Calculated results with some random noise added

compound & symmetry & case & functional & remark & result \\
\hline
c-In₂O₃ & - & O–Ga defect pair (Oᵢ–Ga_In) & approximate hybrid DFT (HSE06) & - & Eb (Fermi energy at mid-gap, > 0 is attractive) 0.27 eV \\
Si-I & - & Se–N defect pair (Se_Si–N_Si) & approximate hybrid DFT (HSE06) & - & Eb (neutral pair from neutral constituents, > 0 is attractive) 2.63 eV \\
HfO₂ & Pca2₁ & Ta–N defect pair (Ta_Hf–N_O) & approximate hybrid DFT (HSE06) & - & Eb (N_O⁰ + Ta_Hf¹⁺ ⇌ (N_O-Ta_Hf)¹⁺, > 0 is attractive) 0.51 eV \\
HfZrO4 & Pc & Si on Hf's site next to interstitial O, an ordered alloy & approximate hybrid DFT (HSE06) & - & Eb (neutral pair from neutral constituents, > 0 is attractive) 1.13 eV \\
wurtzite AlN & P63mc & Ge on Al's site next to O on N's site & approximate hybrid DFT (HSE06) & - & Eb (Ge_Al¹⁻ + O_N¹⁺ ⇌ (Ge_Al-O_N)⁰, > 0 is attractive) 2.29 eV \\
α-Al2O3 & R-3c & Ge on Al's site next to Zr on Al's site & approximate hybrid DFT (HSE06) & - & Eb (Ge_Al¹⁻ + Zr_Al¹⁻ ⇌ (Ge_Al-Zr_Al)²⁻, > 0 is attractive) 1.58 eV \\
InGaZnO₄ & P2/m & zinc–oxygen divacancy (V_Zn–V_O), modeled as an ordered alloy & approximate hybrid DFT (HSE06) & - & Eb (V_O²⁺ + V_Zn²⁻ ⇌ (V_O-V_Zn)⁰, > 0 is attractive) 1.81 eV \\
β-Ga2O3 & C2/m & Ti on Ga's site next to Zn on Ga's site & approximate hybrid DFT (HSE06) & - & Eb (Ti_Ga¹⁺ + Zn_Ga¹⁺ ⇌ (Ti_Ga-Zn_Ga)²⁺, > 0 is attractive) 0.16 eV \\
hexagonal La₂O₃ & P3̄m1 & vacancy–Hf defect pair (V_O–Hf_La) & approximate hybrid DFT (HSE06) & - & Eb (Hf_La¹⁺ + V_O⁰ ⇌ (Hf_La-V_O)¹⁺, > 0 is attractive) 0.12 eV \\
α-quartz SiO₂ & P3₂21 & Mg–C defect pair (Mg_Si–C_O) & approximate hybrid DFT (HSE06) & the host may rearrange around Mg_Si(0) & Eb (neutral pair from neutral constituents, > 0 is attractive) 4.82 eV \\
wurtzite GaN & P6₃mc & N–In defect pair (Nᵢ–In_Ga) & approximate hybrid DFT (HSE06) & - & Eb (In_Ga⁰ + Nᵢ²⁺ ⇌ (In_Ga-Nᵢ)²⁺, > 0 is attractive) 0.03 eV \\
anatase TiO₂ & - & Mg–Al defect pair (Mg_Ti–Al_Ti) & approximate hybrid DFT (HSE06) & - & Eb (Al_Ti¹⁻ + Mg_Ti²⁻ ⇌ (Al_Ti-Mg_Ti)³⁻, > 0 is attractive) -0.49 eV \\
4H-SiC & P63mc & B on Si's site next to interstitial O & approximate hybrid DFT (HSE06) & B_Si–O_i can rearrange into a lower defect & Eb (B_Si¹⁻ + Oᵢ⁰ ⇌ (B_Si-Oᵢ)¹⁻, > 0 is attractive) 1.2 eV \\
α-quartz GeO₂ & P3₁21 & Hf–F defect pair (Hf_Ge–F_O) & approximate hybrid DFT (HSE06) & - & Eb (neutral pair from neutral constituents, > 0 is attractive) 0.11 eV \\
α-Ge & - & F–In defect pair (Fᵢ–In_Ge) & approximate hybrid DFT (HSE06) & - & Eb (In_Ge¹⁻ + Fᵢ¹⁺ ⇌ (In_Ge-Fᵢ)⁰, > 0 is attractive) 0.25 eV \\
c-BN & - & H–Si defect pair (Hᵢ–Si_B) & approximate hybrid DFT (HSE06) & - & Eb (Si_B¹⁺ + Hᵢ¹⁻ ⇌ (Si_B-Hᵢ)⁰, > 0 is attractive) 2.09 eV \\
monoclinic ZrO₂ & - & H–Cl defect pair (Hᵢ–Cl_O) & approximate hybrid DFT (HSE06) & the host may rearrange around Cl_O(+3) & Eb (Cl_O³⁺ + Hᵢ¹⁺ ⇌ (Cl_O-Hᵢ)⁴⁺, > 0 is attractive) -0.23 eV \\
ZB InP & - & vacancy–Se defect pair (V_In–Se_P) & approximate hybrid DFT (HSE06) & Se_P–v_In can rearrange into a lower defect; v_In can rearrange into a lower defect & Eb (Se_P¹⁺ + V_In³⁻ ⇌ (Se_P-V_In)²⁻, > 0 is attractive) 1.72 eV \\
zinc-blende GaAs & F4̄3m & Se–B defect pair (Se_As–B_Ga) & approximate hybrid DFT (HSE06) & - & Eb (B_Ga⁰ + Se_As¹⁺ ⇌ (B_Ga-Se_As)¹⁺, > 0 is attractive) -0.1 eV \\
antiferrodistortive SrTiO₃ & - & vacancy–Fe defect pair (V_O–Fe_Ti) & approximate hybrid DFT (HSE06) & sensitive to the host's soft mode; the perfect host can distort, which the reference lacks & Eb (Fe_Ti⁰ + V_O²⁺ ⇌ (Fe_Ti-V_O)²⁺, > 0 is attractive) 0.9 eV \\
zircon-type HfSiO₄ & - & P–Al defect pair (P_Si–Al_Si) & approximate hybrid DFT (HSE06) & Al_Si–P_Si(-4) has rearranged away from the named sites; some electrons of Al_Si–P_Si(-4) may be the host's own; some electrons of P_Si(-3) may be the host's own & Eb (Al_Si¹⁻ + P_Si³⁻ ⇌ (Al_Si-P_Si)⁴⁻, > 0 is attractive) -0.96 eV \\
2H-WSe2 & P63/mmc & O on Se's site next to interstitial H & approximate hybrid DFT (HSE06) & - & Eb (Fermi energy at the valence band edge, > 0 is attractive) 0.73 eV \\
B4 ZnO & - & Na–Ag defect pair (Na_Zn–Ag_Zn) & approximate hybrid DFT (HSE06) & a level of Na_Zn may be missing & Eb (Ag_Zn¹⁺ + Na_Zn¹⁻ ⇌ (Ag_Zn-Na_Zn)⁰, > 0 is attractive) 0.73 eV \\
zinc-blende GaSb & F4̄3m & Zn–Zn defect pair (Zn_Ga–Zn_Ga) & approximate hybrid DFT (HSE06) & - & Eb (Fermi energy at the valence band edge, > 0 is attractive) 0.22 eV \\